Estimates, from a fitted model

For each compound: ML-estimated elastic stiffness c_12 [GPa]; ML-estimated Debye temperature [K]
YRu₂B₂C | 177 440
InAsS₄ | 3.72 203
Sr0.7Pm0.3 | 12.7 145
CoAsO₄ | 42.4 409
CaTaTlCl₈ | 10.6 156
Y₄Si₃O₁₂ | 83 545
ZrCoPd | 134 320
LaGa₃ | 41.6 287
CaTc₂ | 110 295
LiBr₀.₈₃Cl₀.₁₇ | 19.6 274
Zn₀.₆Mg₀.₄Se | 42.6 260
Sr₅Si₄C₆ | 65 383
NiOsF₆ | 6.6 280
GaAsSe₄ | 3.27 184
ZrNi₀.₀₅₆₁N₀.₈₇₈₉ | 122 548
Sm₂Te₂O₇ | 52 316